Values estimated by a neural network for real and hypothetical materials (not calculations)

According to ML-HSE06, monoclinic Mg4 Mo1 Ni3 O10 Rb1 in C2/c has an estimated band gap of 1.70 eV.

According to ML-HSE06, PtBrCl3 in P-1 has an estimated band gap of 2.32 eV.

According to ML-HSE06, triclinic N4 Sb2 Sn3 Te2 in P-1 has an estimated band gap of 0.33 eV.

At the ML-HSE06 level, trigonal Tl2GeF6 (thallium hexafluorogermanate) in P-3m1 shows an estimated band gap of 6.10 eV.

According to ML-HSE06, AgBe4PO7 in P63mc has an estimated band gap of 5.00 eV.

At the ML-HSE06 level, trigonal O9 P3 Sn1 in P312 shows an estimated band gap of 4.61 eV.

At the ML-HSE06 level, monoclinic S2 Te1 Ti1 in P2/m shows an estimated band gap of 0.00 eV.

According to ML-HSE06, Hf3Pd4Ru2 in P1 has an estimated band gap of 0.00 eV.

According to ML-HSE06, C10H9BrO2 in Pc has an estimated band gap of 3.89 eV.

At the ML-HSE06 level, orthorhombic Ce2 In1 Mg1 Se5 in Cmc21 shows an estimated band gap of 0.99 eV.

According to ML-HSE06, RuSiO4 in Cmcm has an estimated band gap of 2.16 eV.

According to ML-HSE06, orthorhombic Fe3 Nb1 Si3 Sr1 in Cmmm has an estimated band gap of 0.00 eV.

According to ML-DD-r2SCANH with spin-orbit coupling, kotoite-type cadmium orthoborate has an estimated band gap of 4.62 eV.

At the ML-HSE06 level, Cu17W3C4Br2O27 in P21/c shows an estimated band gap of 0.96 eV.

According to ML-HSE06, orthorhombic F5 N2 Sb3 Sr8 in Cmce has an estimated band gap of 0.72 eV.

At the ML-GW (G₀W₀@HSE06) level, monoclinic Ag1 Sc1 Se3 Zn1 in Cm shows an estimated band gap of 2.37 eV.

At the ML-HSE06 level, rhombohedral Cl2 Mo1 N3 O1 Re1 in R3m shows an estimated band gap of 1.69 eV.

At the ML-HSE06 level, Mg2BeHgSe4 in P21 shows an estimated band gap of 2.63 eV.

At the ML-HSE06 level, tetragonal Ge2 Hf1 O8 Zr1 in I-4m2 shows an estimated band gap of 6.10 eV.

According to ML-HSE06, trigonal Ag4 F19 Ga3 Zn3 in P-31c has an estimated band gap of 3.77 eV.

At the ML-HSE06 level, triclinic Bi4 H10 Mn3 O2 P4 S8 in P-1 shows an estimated band gap of 2.22 eV.

At the ML-HSE06 level, monoclinic Li5 O4 Ru1 in C2/m shows an estimated band gap of 2.36 eV.

According to ML-HSE06, cubic C3 Lu4 in I-43d has an estimated band gap of 1.14 eV.

According to ML-HSE06, RbAlCu5F13 in Cmmm has an estimated band gap of 0.00 eV.